Surrogate-model predictions

With surrogate r2SCAN+rVV10, we obtain for Pm-3m FeNi3(110) on Cmcm ZrSi(010) an ideal work of separation (W_sep) of 3.91 J m-2.
Calculations on Pm-3m TiRu(100) on P63/mmc Mg(10-10) with surrogate r2SCAN+rVV10 yield an ideal work of separation (W_sep) of 3.45 J m-2.
With surrogate r2SCAN+rVV10, we obtain for P4/mcc NbTe4(110) on Fd-3m TiW(100) [bcc (100)] an ideal work of separation (W_sep) of 2.87 J m-2.
With surrogate r2SCAN+rVV10, we obtain for a film of P4/mbm YB₄(001) on P4/nmm HfSiS(001) an ideal work of separation (W_sep) of 1.51 J m-2.
With surrogate r2SCAN+rVV10, we obtain for a film of Fm3̄m CoSi₂(110) on Fd3̄m LuRh₂(110) an ideal work of separation (W_sep) of 4.17 J m-2.
Calculations on a film of I4/mmm WSi₂(101) on Pm3̄m LaPd₃(110) with surrogate r2SCAN+rVV10 yield an ideal work of separation (W_sep) of 3.5 J m-2.
With surrogate r2SCAN+rVV10, we obtain for a film of Pnma NiSi(001) on Cmc2₁ Rb₂Se₃(110) (remark: this method failed a lab check: work of separation) an ideal work of separation (W_sep) of 0.7 J m-2.
With surrogate r2SCAN+rVV10, we obtain for a film of P4/mmm MnPt(110) on P6/mmm NbB₂(0001) an ideal work of separation (W_sep) of 4.55 J m-2.
With surrogate r2SCAN+rVV10, we obtain for Fd-3m Ge(100) on I-42d ZnSiAs2(100) an ideal work of separation (W_sep) of 1.46 J m-2.
With surrogate r2SCAN+rVV10, we obtain for a film of P6/mmm NbAu₂(101̄0) on Pm3̄m TiIr₃(111) an ideal work of separation (W_sep) of 5.41 J m-2.
With surrogate r2SCAN+rVV10, we obtain for a film of P3̄m1 La₂O₂S(0001) on Pnma BaH₂(001) an ideal work of separation (W_sep) of 0.82 J m-2.
With surrogate r2SCAN+rVV10, we obtain for a film of P6/mmm LaCu₂(101̄1) on Fm3̄m SrS(100) (remark: this method failed a lab check: work of separation) an ideal work of separation (W_sep) of 0.75 J m-2.
Calculations on a film of Fm3̄m Cu(111) on I4/m Ta₄N₅(001) with surrogate r2SCAN+rVV10 yield an ideal work of separation (W_sep) of 1.99 J m-2.
Calculations on Im-3m Fe(110) on P-3m1 Pr2O2S(0001) with surrogate r2SCAN+rVV10 (remark: this method failed a lab check: work of separation) yield an ideal work of separation (W_sep) of 1.52 J m-2.
Calculations on a film of Fm3̄m Ag(110) on C2/m CuAl(001) with surrogate r2SCAN+rVV10 yield an ideal work of separation (W_sep) of 2.11 J m-2.
With surrogate r2SCAN+rVV10, we obtain for a film of Ia3̄ AgSbF₆(110) on C2/c Bi₂Se₃O₁₀(110) an ideal work of separation (W_sep) of 0.4 J m-2.
Calculations on a film of Pm3̄n Nb₃Pt(110) on R3̄ ZnPtF₆(011̄2) with surrogate r2SCAN+rVV10 (remark: this method failed a lab check: work of separation) yield an ideal work of separation (W_sep) of 4.6 J m-2.
Calculations on P63/mmc Ru(10-10) on P21/c Co2Al9(101) with surrogate r2SCAN+rVV10 yield an ideal work of separation (W_sep) of 4.42 J m-2.
With surrogate r2SCAN+rVV10, we obtain for a film of Im3̄m W(100) on Fm3̄m CaSe(100) (remark: this method failed a lab check: work of separation) an ideal work of separation (W_sep) of 1.29 J m-2.
With surrogate r2SCAN+rVV10, we obtain for I4/mmm MoSi2(001) on R-3 BaSnF6(11-20) (remark: this method failed a lab check: work of separation) an ideal work of separation (W_sep) of 0.56 J m-2.
Calculations on Pm-3n Nb3Sn(110) on R-3m CaCN2(01-12) with surrogate r2SCAN+rVV10 (remark: this method failed a lab check: work of separation) yield an ideal work of separation (W_sep) of 1.24 J m-2.
Calculations on P4/nmm LaOCl(001) on P-4m2 AlInAs2(100) [zincblende (110)] with surrogate r2SCAN+rVV10 yield an ideal work of separation (W_sep) of 0.43 J m-2.
Calculations on a film of Pm3̄m PrB₆(111) on P6̄2m TaN(101̄0) with surrogate r2SCAN+rVV10 yield an ideal work of separation (W_sep) of 3.33 J m-2.
Calculations on Pm-3m Pd3Sn(111) on Amm2 BaTiO3(010) with surrogate r2SCAN+rVV10 (remark: this method failed a lab check: work of separation) yield an ideal work of separation (W_sep) of 0.88 J m-2.
With surrogate r2SCAN+rVV10, we obtain for C2/m Ga4GeO8(001) on Fm-3m GeTe(100) an ideal work of separation (W_sep) of 0.49 J m-2.
With surrogate r2SCAN+rVV10, we obtain for P63/mmc Ti(10-11) on Pm-3m LaB6(111) an ideal work of separation (W_sep) of 3.9 J m-2.
With surrogate r2SCAN+rVV10, we obtain for Pmn21 Cu2CdGeS4(010) on C2/c BiVO4(11-1) an ideal work of separation (W_sep) of 0.42 J m-2.
With surrogate r2SCAN+rVV10, we obtain for a film of P6₃/mmc NiAs(101̄1) on Fm3̄m Cu(100) an ideal work of separation (W_sep) of 2.56 J m-2.
With surrogate r2SCAN+rVV10, we obtain for a film of P4/mmm FePt(100) on P2₁/c Bi₂O₃(101̄) (remark: this method failed a lab check: work of separation) an ideal work of separation (W_sep) of 1.62 J m-2.
Calculations on P63/mmc Ti2InN(0001) on I4/mmm TiAl3(112) with surrogate r2SCAN+rVV10 yield an ideal work of separation (W_sep) of 4 J m-2.
Calculations on a film of Pnma PdSi(101) on Cmcm Y₃Ge₄(001) with surrogate r2SCAN+rVV10 yield an ideal work of separation (W_sep) of 2.06 J m-2.
With surrogate r2SCAN+rVV10, we obtain for a film of Pnma Ir₂Si(100) on P6₃/mmc NiAs(101̄0) an ideal work of separation (W_sep) of 3.14 J m-2.